Machine-learning estimates, not calculations

ML-estimated r2SCAN+rVV10 run on orthorhombic V₃B₄ (110)/orthorhombic SrSn (111) finished: interfacial work of separation = 1.99 J/m^2
ML-estimated r2SCAN+rVV10 run on β-Ta₂N (0001)/WC-type ZrTe (101̄1) finished: interfacial work of separation = 3.48 J/m^2
ML-estimated r2SCAN+rVV10 run on tetragonal CuAu (110)/α-Cr₂O₃ (0001) (remark: this method failed a lab check: work of separation) finished: interfacial work of separation = 1.51 J/m^2
ML-estimated r2SCAN+rVV10 run on α-V₂C (010)/L10 MnPt (110) finished: interfacial work of separation = 3.95 J/m^2
ML-estimated r2SCAN+rVV10 run on zinc blende-type SiC (110) covered by Os (0001) (remark: this method failed its lab check) finished: interfacial work of separation = 4.11 J/m^2
ML-estimated r2SCAN+rVV10 run on cubic Ca (111)/orthorhombic HfSi (001) finished: interfacial work of separation = 1.91 J/m^2
ML-estimated r2SCAN+rVV10 run on Y₂Si₂O₇ (110) covered by In (101) (remark: this method failed a lab check: a work of adhesion's change between two substrates) finished: interfacial work of separation = 0.53 J/m^2
ML-estimated r2SCAN+rVV10 run on cubic LuRh₂ (110)/hexagonal MgB₂ (101̄1) finished: interfacial work of separation = 3.43 J/m^2
ML-estimated r2SCAN+rVV10 run on P63/mmc PdTe(10-10) on Fm-3m SrCl2(110) (remark: this method failed a lab check: work of separation) finished: interfacial work of separation = 0.29 J/m^2
ML-estimated r2SCAN+rVV10 run on rhombohedral Bi₄Se₃ (0001)/rhombohedral GeSb₂Te₄ (0001) (remark: this method failed a lab check: work of separation) finished: interfacial work of separation = 0.4 J/m^2
ML-estimated r2SCAN+rVV10 run on Pm-3m VTc(110) on Pnma GeSe(001) (remark: this method failed a lab check: work of separation) finished: interfacial work of separation = 2.32 J/m^2
ML-estimated r2SCAN+rVV10 run on CsCl-type YbPd (110)/trigonal HfTe₂ (0001) finished: interfacial work of separation = 1.39 J/m^2
ML-estimated r2SCAN+rVV10 run on cubic ScAl₃ (111)/Heusler Co₂MnSn (111) finished: interfacial work of separation = 3.88 J/m^2
ML-estimated r2SCAN+rVV10 run on trigonal SiTe₂ (0001)/orthorhombic Sb₂S₃ (100) (remark: this method failed a lab check: work of separation) finished: interfacial work of separation = 0.21 J/m^2
ML-estimated r2SCAN+rVV10 run on P21/m TiS3(001) on P4/mbm RbAlF4(100) finished: interfacial work of separation = 0.22 J/m^2
ML-estimated r2SCAN+rVV10 run on S-terminated Ti₂SC (0001) covered by Ir (111) (remark: this method has passed no lab check, and failed one on pairs that react) finished: interfacial work of separation = 1.88 J/m^2